Estimated by a model fitted to DFT

1. I4/mcm RbN3(001) on Fm-3m BaF2(110): estimated r2SCAN+rVV10 work of separation 0.5 J/m²
2. film of cubic LaZn(111) on B2 HoHg(111): estimated r2SCAN+rVV10 work of separation 2.6 J/m²